SrZrSi2O7 (space group C2), neutral Sr vacancy, Sr-rich by ML-r²SCAN => formation energy 11.44 eV
YCu4P2 (space group R-3m), neutral P vacancy, P-rich by ML-r²SCAN => formation energy 2.64 eV
CsRb2TlAt4 (space group Pmm2), neutral Rb vacancy, Rb-rich by ML-r2SCAN+rVV10 => formation energy 3.74 eV
BaCaNiN₂ (space group P1̄, #2), point defect V_{Ba}⁰, Ba-rich limit by ML-r²SCAN => formation energy 3.89 eV